Estimates from a network trained on simulations for known or invented materials (not calculations).

With ML-r2SCAN+rVV10, we obtain for CsCaAsS4 (space group P2_1/m) a bulk modulus of 21.0 GPa. With ML-r2SCAN+rVV10, we obtain for MgZnPI (space group Pna2_1) a bulk modulus of 37.7 GPa.